Surrogate-model predictions

Nb2AlC (10-10)/tetragonal HfO2 (101) stack by ML-predicted r²SCAN+rVV10 (remark: this method failed a lab check: work of separation) => W_sep 1.27 J/m²
NbRu (101)/TiSi2 (111) (Fddd) stack by ML-predicted r²SCAN+rVV10 => W_sep 4.02 J/m²
Ba3V2O8 (01-12)/CaH2 (011) stack by ML-predicted r²SCAN+rVV10 => W_sep 0.92 J/m²
VTc (110)/Al (111) stack by ML-predicted r²SCAN+rVV10 => W_sep 4.44 J/m²
R-3m Y2C(0001) on Fm-3m Al(111) by ML-predicted r²SCAN+rVV10 => W_sep 2.43 J/m²
film of Bi (0001) on YTaO4 (010) by ML-predicted r²SCAN+rVV10 (remark: this method failed a lab check: a work of adhesion's change between two substrates) => W_sep 0.36 J/m²
HoTe (100)/RbIO3 (11-20) stack by ML-predicted r²SCAN+rVV10 (remark: this method failed a lab check: work of separation) => W_sep 1.63 J/m²
NaMgF3 (101)/hexagonal GaN (11-20) stack by ML-predicted r²SCAN+rVV10 => W_sep 1.52 J/m²
TiO (20-1)/Ca2AsI (10-14) stack by ML-predicted r²SCAN+rVV10 (remark: this method failed a lab check: work of separation) => W_sep 0.83 J/m²
ThCu2P2 (0001)/TiS3 (001) stack by ML-predicted r²SCAN+rVV10 => W_sep 0.76 J/m²
Ti3Se4 (11-20)/Mo3Ge (100) stack by ML-predicted r²SCAN+rVV10 => W_sep 1.95 J/m²
Rh (110)/c-BN (100) stack by ML-predicted r²SCAN+rVV10 (remark: this method failed a lab check: work of separation) => W_sep 3.4 J/m²
Ni (100)/As (0001) stack by ML-predicted r²SCAN+rVV10 => W_sep 2 J/m²
film of Ce (111) on ThO2 (111) by ML-predicted r²SCAN+rVV10 (remark: this method failed a lab check: a work of adhesion's change between two substrates) => W_sep 1.3 J/m²
ZnGa2O4 (111)/InF3 (01-12) stack by ML-predicted r²SCAN+rVV10 => W_sep 1.08 J/m²
Pbam Bi2Al4O9(100) on Fd-3m MgAl2O4(110) by ML-predicted r²SCAN+rVV10 => W_sep 1.17 J/m²